* Sc16IrC8 [P-3m1, trigonal]: ML-r2SCAN lowest plasma frequency 0.75 eV
* Ba2Pt3AgH4 [P-4m2, tetragonal]: ML-r2SCAN+rVV10 lowest plasma frequency 2.39 eV
* TiCrB2 [Pmc21, orthorhombic]: ML-r2SCAN lowest plasma frequency 1.44 eV
* Ni3Se2 [R32, rhombohedral]: ML-r2SCAN lowest plasma frequency 3.11 eV
* Ir4AuGa3 [P4/mmm]: ML-r2SCAN lowest plasma frequency 4.45 eV
* Ti4CuMgN2 [P-6m2, hexagonal]: ML-r2SCAN lowest plasma frequency 1.84 eV
* YIr4B4 [P42/n, tetragonal]: ML-r2SCAN lowest plasma frequency 1.72 eV
* N4IrAu2 [C2/m, monoclinic]: ML-r2SCAN lowest plasma frequency 1.77 eV
* TaCu3 [I4/mmm, tetragonal]: ML-r2SCAN lowest plasma frequency 3.43 eV
* Y4AlPt2S [P2/m, monoclinic]: ML-r2SCAN lowest plasma frequency 2.43 eV
* Ca2Ag3PdPtAu3 [P4/nmm]: ML-r2SCAN lowest plasma frequency 3.97 eV
* MgPtGa4 [Cmcm]: ML-r2SCAN lowest plasma frequency 4.42 eV
* LaSrPdCu [R3m, rhombohedral]: ML-r2SCAN+rVV10 lowest plasma frequency 2.80 eV
* Ba3CsRh2O9 [P-3m1, trigonal]: ML-r2SCAN lowest plasma frequency 0.25 eV
* AlZrCu4 [P4/mmm, tetragonal]: ML-r2SCAN lowest plasma frequency 2.96 eV
* Ba2NiCu3Ga4 [P-4m2, tetragonal]: ML-r2SCAN lowest plasma frequency 3.01 eV
* Ta6AlZn2Mo4 [Pnma, orthorhombic]: ML-r2SCAN lowest plasma frequency 2.41 eV
* Ba7Sc [P-6m2]: ML-r2SCAN lowest plasma frequency 1.05 eV
* YMg3Si2Bi2Pt3 [Pmm2, orthorhombic]: ML-r2SCAN lowest plasma frequency 2.31 eV
* Pt2AuMn2 [P4/mbm, tetragonal]: ML-r2SCAN lowest plasma frequency 3.71 eV
* La3O4Rh7 [Pm, monoclinic]: ML-r2SCAN lowest plasma frequency 1.18 eV
* BaTiAs2 [Cmce, orthorhombic]: ML-r2SCAN lowest plasma frequency 0.84 eV
* CaNiAuSb2 [P21/m]: ML-r2SCAN lowest plasma frequency 2.93 eV
* Nb14WGa [P4/mmm, tetragonal]: ML-r2SCAN lowest plasma frequency 5.04 eV
* HfZrTi3Te2Ir3S6 [P-6m2, hexagonal]: ML-r2SCAN+rVV10 lowest plasma frequency 1.14 eV
* Ca3TlZn4Sn4Hg11 [Immm, orthorhombic]: ML-r2SCAN lowest plasma frequency 3.39 eV
* Sr2NiIn4Ga3 [P-4m2, tetragonal]: ML-r2SCAN lowest plasma frequency 3.13 eV
* Ti4InC2S [P-6m2, hexagonal]: ML-r2SCAN lowest plasma frequency 1.83 eV
* Zr12Ti4Al14AgPd3 [Amm2, orthorhombic]: ML-r2SCAN lowest plasma frequency 1.37 eV
* La6ZrMnSnSe9 [C2/m]: ML-r2SCAN+rVV10 lowest plasma frequency 1.05 eV
* SrSc4Ag5 [P4/mmm]: ML-r2SCAN lowest plasma frequency 2.72 eV
* HgZnAs4 [F222, orthorhombic]: ML-r2SCAN+rVV10 lowest plasma frequency 0.61 eV